Surrogate-model predictions for possibly hypothetical materials (not first-principles results)

Compound & Method & Remark & Estimated Eg (Tauc) [eV] \\
\hline
amorphous Ba33Se47Lu20 & ML-r2SCAN with HSE06's shift & a learned potential made the glass; this method failed a lab check & 2.54 \\
92Ta₂O₅·8Al₂O₃ glass & ML-r2SCAN with HSE06's shift & a learned potential made the glass; this method failed a lab check & 4.70 \\
75.8SiO₂·18Y₂O₃·6.2Al₂O₃ glass & ML-r2SCAN with HSE06's shift & a learned potential made the glass; this method failed a lab check & 6.53 \\
61SnO₂·19SiO₂·14ZrO₂·6ZnO glass & ML-r2SCAN with HSE06's shift & a learned potential made the glass; this method failed a lab check & 3.18 \\
amorphous Al76Ta24 oxynitride with 17% N & ML-r2SCAN with HSE06's shift & a learned potential made the glass; this method failed a lab check & 4.28 \\
Al₂₃Sb₃Te₆₈S₆ glass & ML-r2SCAN with HSE06's shift & a learned potential made the glass; this method failed a lab check & 0.79 \\
Ge₄₁Sb₂₃Te₃₆ glass & ML-r2SCAN with HSE06's shift & a learned potential made the glass; this method failed a lab check & 0.32 \\
Ge₁₁Sb₁₀Te₆₅S₁₄ glass & ML-r2SCAN with HSE06's shift & a learned potential made the glass; this method failed a lab check & 0.66 \\
Ge₂₁Se₇₅S₄ glass & ML-r2SCAN with HSE06's shift & a learned potential made the glass; this method failed a lab check & 1.76 \\
Ge₂₈Sb₂₈Te₄₄ glass & ML-r2SCAN with HSE06's shift & a learned potential made the glass; this method failed a lab check & 0.39 \\
Ag₃₆Ge₈Si₁₇Te₃₉ glass & ML-r2SCAN with HSE06's shift & a learned potential made the glass; this method failed a lab check & 0.64 \\
amorphous La96Co4 oxide & ML-r2SCAN with HSE06's shift & a learned potential made the glass; this method failed a lab check & 4.50 \\
54B₂O₃·46Ga₂O₃ glass & ML-r2SCAN with HSE06's shift & a learned potential made the glass; this method failed a lab check & 5.01 \\
Al₀.₅₆Si₀.₄₄O₁.₀₈₆N₀.₄₂₂ glass & ML-r2SCAN with HSE06's shift & a learned potential made the glass; this method failed a lab check & 5.35 \\
90.7SiO₂·6Sc₂O₃·3.3La₂O₃ glass & ML-r2SCAN with HSE06's shift & a learned potential made the glass; this method failed a lab check & 6.51 \\
amorphous Al61Ti27Zr7Mo5 oxide & ML-r2SCAN with HSE06's shift & a learned potential made the glass; this method failed a lab check & 4.18 \\
40.2ZrO₂·27.5TiO₂·26.5MgO·5.8Y₂O₃ glass & ML-r2SCAN with HSE06's shift & a learned potential made the glass; this method failed a lab check & 4.49 \\
50TeO₂·35TiO₂·15PbO glass & ML-r2SCAN with HSE06's shift & a learned potential made the glass; this method failed a lab check & 3.61 \\
Ga₂₅Al₁₆Ge₁₆Sb₄₃ glass & ML-r2SCAN with HSE06's shift & a learned potential made the glass; this method failed a lab check & 0.68 \\
Si₁₇Te₁₃S₇₀ glass & ML-r2SCAN with HSE06's shift & a learned potential made the glass; this method failed a lab check & 1.50 \\
35.1Al₂O₃·64.9WO₃ glass & ML-r2SCAN with HSE06's shift & a learned potential made the glass; this method failed a lab check & 4.32 \\
amorphous Sn39In31Ge30 oxide & ML-r2SCAN with HSE06's shift & a learned potential made the glass; this method failed a lab check & 2.51 \\
90.7ZrO₂·4.9Al₂O₃·4.4P₂O₅ glass & ML-r2SCAN with HSE06's shift & a learned potential made the glass; this method failed a lab check & 5.18 \\
amorphous Al73Zn14B13 oxide & ML-r2SCAN with HSE06's shift & a learned potential made the glass; this method failed a lab check & 4.90 \\
amorphous Al79B17Ba4 oxynitride with 72% N & ML-r2SCAN with HSE06's shift & a learned potential made the glass; this method failed a lab check & 4.12 \\
amorphous Y67Si33 oxide & ML-r2SCAN with HSE06's shift & a learned potential made the glass; this method failed a lab check & 5.91 \\
46TiO₂·44GeO₂·10SiO₂ glass & ML-r2SCAN with HSE06's shift & a learned potential made the glass; this method failed a lab check & 4.50 \\
58.3Al₂O₃·33.3SiO₂·8.3Y₂O₃ glass & ML-r2SCAN with HSE06's shift & a learned potential made the glass; this method failed a lab check & 6.07 \\
76.1SiO₂·8.7B₂O₃·15.2BaO glass & ML-r2SCAN with HSE06's shift & a learned potential made the glass; this method failed a lab check & 6.71 \\
63ZnO·21HfO₂·16WO₃ glass & ML-r2SCAN with HSE06's shift & a learned potential made the glass; this method failed a lab check & 3.88 \\
Si₀.₆₁Ti₀.₃₉O₁.₀₂₁N₀.₆₅₃ glass & ML-r2SCAN with HSE06's shift & a learned potential made the glass; this method failed a lab check & 3.46 \\
70.8SiO₂·24.2B₂O₃·5ZrO₂ glass & ML-r2SCAN with HSE06's shift & a learned potential made the glass; this method failed a lab check & 6.65 \\